Task: estimate the ML-HSE06 with spin–orbit coupling result for the CdSTe (Te content 6.25%)/InGaAs (In content 62.5%) heterojunction grown on InP(001) (remark: this method failed a lab check).
Answer: electron barrier from CdS0.9375Te0.0625 into In0.625Ga0.375As -0.16 eV